BaAlAsS4 (space group Pnma) (at 300 K) was studied in ML-r2SCAN+rVV10, where its lattice thermal conductivity equals 1.7 W/mK.